Estimated by a model fitted to DFT

compound & symmetry & case & method & result \\
\hline
monoclinic HfO2 & - & F–Mn defect pair (F(i)–Mn(i)) & ML-HSE & complex binding energy for F(i) (q = -1) + Mn(i) (q = +3) ⇌ (F(i)–Mn(i)) (q = +2) (energy cost of separating the pair) 1.13 eV \\
wurtzite ZnO & P63mc & Cd on Zn's site next to In on Zn's site & ML-predicted HSE & complex binding energy for Fermi energy at the conduction band edge (energy cost of separating the pair) 0.04 eV \\
InP & - & Ga–Mo defect pair (Ga(In)–Mo(In)) & ML-estimated HSE & complex binding energy for Fermi energy at the conduction band edge (energy cost of separating the pair) -0.04 eV \\
rhombohedral LaAlO3 & R-3c & Cl–N defect pair (Cl(O)–N(O)) & ML-predicted HSE & complex binding energy for Cl(O) (q = +1) + N(O) (q = +4) ⇌ (Cl(O)–N(O)) (q = +5) (energy cost of separating the pair) -0.17 eV \\
tetragonal rutile SnO2 & - & In–Ni defect pair (In(Sn)–Ni(Sn)) & estimated HSE & complex binding energy for In(Sn) (q = +1) + Ni(Sn) (q = 0) ⇌ (In(Sn)–Ni(Sn)) (q = +1) (energy cost of separating the pair) 0.66 eV \\
beta-Ga2O3 & - & Ba–O defect pair (Ba(Ga)–O(i)) & estimated HSE & complex binding energy for Fermi level at the host's own trapped hole's level (energy cost of separating the pair) 0.35 eV \\
cubic In2O3 & - & S–Sb defect pair (S(O)–Sb(In)) & estimated HSE & complex binding energy for neutral defects (energy cost of separating the pair) 0.03 eV \\
sapphire (Al2O3) & - & Hf–Sn defect pair (Hf(Al)–Sn(Al)) & ML-HSE & complex binding energy for Fermi energy at the valence band edge (energy cost of separating the pair) -0.41 eV \\
antiferrodistortive SrTiO3 & - & B–Fe defect pair (B(Sr)–Fe(i)) & ML-predicted HSE & complex binding energy for B(Sr) (q = 0) + Fe(i) (q = +1) ⇌ (B(Sr)–Fe(i)) (q = +1) (energy cost of separating the pair) 1.04 eV \\
AlN & - & K–Al defect pair (K(Al)–Al(i)) & ML-predicted HSE & complex binding energy for neutral defects (energy cost of separating the pair) 8.42 eV \\
diamond (C) & - & Sc–C defect pair (Sc(C)–C(i)) & estimated HSE & complex binding energy for Fermi energy at the valence band edge (energy cost of separating the pair) 5.35 eV \\
CdTe & - & Ti–F defect pair (Ti(Cd)–F(i)) & ML-HSE & complex binding energy for neutral defects (energy cost of separating the pair) 1.15 eV \\
monoclinic ZrO2 & - & Co–Ni defect pair (Co(i)–Ni(i)) & ML-HSE & complex binding energy for Co(i) (q = +1) + Ni(i) (q = +1) ⇌ (Co(i)–Ni(i)) (q = +2) (energy cost of separating the pair) 0.04 eV \\
4H-SiC & P63mc & pair made of S replacing Si and vanadium replacing Si & estimated HSE & complex binding energy for S(Si) (q = 0) + vanadium(Si) (q = -1) ⇌ (S(Si)–vanadium(Si)) (q = -1) (energy cost of separating the pair) 0.56 eV \\
InGaZnO4 & P2/m & Al–Sr defect pair (Al(Zn)–Sr(Ga)), chemically ordered alloy & surrogate HSE & complex binding energy for Al(Zn) (q = +1) + Sr(Ga) (q = +1) ⇌ (Al(Zn)–Sr(Ga)) (q = +2) (energy cost of separating the pair) -0.12 eV \\
zircon-type ZrSiO4 & - & Be–In defect pair (Be(Zr)–In(Zr)) & estimated HSE & complex binding energy for Be(Zr) (q = +1) + In(Zr) (q = 0) ⇌ (Be(Zr)–In(Zr)) (q = +1) (energy cost of separating the pair) 0.8 eV \\
CaF2 & Fm-3m & vacancy–K defect pair (Va(Ca)–K(i)) & estimated HSE & complex binding energy for Va(Ca) (q = +1) + K(i) (q = +1) ⇌ (Va(Ca)–K(i)) (q = +2) (energy cost of separating the pair) 0.84 eV \\
wurtzite BeO & P63mc & N on O's site next to interstitial Na & ML-estimated HSE & complex binding energy for N(O) (q = 0) + Na(i) (q = +1) ⇌ (N(O)–Na(i)) (q = +1) (energy cost of separating the pair) 0.19 eV \\
MgO & - & Li–Se defect pair (Li(Mg)–Se(O)) & ML-HSE & complex binding energy for Li(Mg) (q = -1) + Se(O) (q = 0) ⇌ (Li(Mg)–Se(O)) (q = -1) (energy cost of separating the pair) 0.37 eV \\
zinc-blende GaP & F-43m & Cl on P's site next to Y on Ga's site & ML-estimated HSE & complex binding energy for Cl(P) (q = 0) + Y(Ga) (q = 0) ⇌ (Cl(P)–Y(Ga)) (q = 0) (energy cost of separating the pair) 0.51 eV \\
ZnSe & - & Ge–Cl defect pair (Ge(Zn)–Cl(i)) & ML-HSE & complex binding energy for Fermi energy at the conduction band edge (energy cost of separating the pair) 0.39 eV \\
ordered Hf0.5Zr0.5O2 & Pc & Na–O defect pair (Na(Zr)–O(i)), chemically ordered alloy & ML-HSE & complex binding energy for Na(Zr) (q = 0) + O(i) (q = 0) ⇌ (Na(Zr)–O(i)) (q = 0) (energy cost of separating the pair) 1.73 eV \\
Si & - & Bi–K defect pair (Bi(Si)–K(Si)) & ML-HSE & complex binding energy for Bi(Si) (q = +1) + K(Si) (q = -2) ⇌ (Bi(Si)–K(Si)) (q = -1) (energy cost of separating the pair) 1.34 eV \\
CuAu-I ordered In0.5Ga0.5As & P-4m2 & Mg–H defect pair (Mg(In)–H(i)), chemically ordered alloy & ML-HSE & complex binding energy for Mg(In) (q = -1) + H(i) (q = +1) ⇌ (Mg(In)–H(i)) (q = 0) (energy cost of separating the pair) 0.54 eV \\